Zn0.62Cr2.38O4 (room temperature) — ML-estimated bandgap: 3.01 eV
In the case of CsPd, the room-temperature ML-estimated melting point T_m is 765 kelvin.